formula, functional, remark, estimated optical gap E_opt from Tauc extrapolation [eV]
amorphous N56Al30Zr14 oxide, ML-r2SCAN with HSE06's shift, a learned potential made the glass; this method failed a lab check, 4.54
melt-quenched amorphous Ge30S66Sr4, ML-r2SCAN with HSE06's shift, a learned potential made the glass; this method failed a lab check, 2.45
amorphous Si63Sc26Al11 oxynitride with 25% N, ML-r2SCAN with HSE06's shift, a learned potential made the glass; this method failed a lab check, 4.88
"melt-quenched amorphous SiBOxNy (Si:B = 52:48, O:N = 78:22)", ML-r2SCAN with HSE06's shift, a learned potential made the glass; this method failed a lab check, 5.64
melt-quenched amorphous Se39Si30W31, ML-r2SCAN with HSE06's shift, a learned potential made the glass; this method failed a lab check, 2.00
melt-quenched amorphous As17Ge14Si18Te51, ML-r2SCAN with HSE06's shift, a learned potential made the glass; this method failed a lab check, 0.82
melt-quenched amorphous Ge27Se32Te41, ML-r2SCAN with HSE06's shift, a learned potential made the glass; this method failed a lab check, 0.88
melt-quenched amorphous Ge29Sb17Se41Te13, ML-r2SCAN with HSE06's shift, a learned potential made the glass; this method failed a lab check, 0.87